Values estimated by a neural network for materials that may not exist.

[ML-r2SCAN+rVV10] P [R-3m], isolated Ir impurity: heat of solution with respect to the pure elemental solute = 0.2 eV
[ML-r2SCAN+rVV10] ruthenium(0001)/Zr-ended zirconium diboride (0001) (remark: this method failed a lab check): interfacial work of separation = 5.4 J m⁻²
[ML-DFT-r2SCAN] MnCoSn(011) surface [Cmcm]: work function = 4.2 eV
[ML-r2SCAN+D3] a-Ge–Se (22 at.% Ge and 78 at.% Se) (remark: a learned potential made the glass): per-atom formation energy = -0.1 eV per atom
[ML-DFT-r2SCAN] Y2Pt4Si5 [P2_1/m]: bulk modulus B = 154 GPa
[ML-r2SCAN+rVV10 with HSE06 band edges] film of ceria(110) on titanium dioxide (101) (I4_1/amd), fit 2: valence band offset of the film with respect to the substrate = 0.3 eV
[ML-DFT-r2SCAN] CaMg2Ir(001) surface [Pnma]: work function = 3.2 eV
[ML-r2SCAN+rVV10] Ba3MgTi4O12 [I4mm], (211) surface: E_surf = 1.3 J m⁻²
[ML-r2SCAN+rVV10] amorphous Si47Sr28La16Y9 oxide (remark: a learned potential made the glass): energy of formation ΔEf = -3.3 eV per atom
[ML-r2SCAN+rVV10] a-Si-Ba-Zr-O-N (cation ratio Si:Ba:Zr = 45:37:18, N/(N+O) = 0.3) (remark: a learned potential made the glass): elastic modulus = 72 GPa
[ML-r2SCAN+rVV10] Y2Zr4TaTe15 [P4mm]: bulk modulus B = 44 GPa
[ML-DFT-HSE06] Cs2Mg2(SeO4)3 [P213]: optical permittivity ε_opt = 2.6